Estimates, from a fitted model

compound | ML-estimated shear modulus G [GPa]
Y₂CaFe₂O₇ is 75
LaMoFe is 26.5
Ag₀.₉₇Cu₀.₀₃Cl is 7.6
Ni₃O is 65
Na₂FeF₅ is 24.0
BaMoNa7P5 is 18.1
TbSn₁.₂Si₀.₈ is 39.6
Ba₂CaMn₂O₆ is 63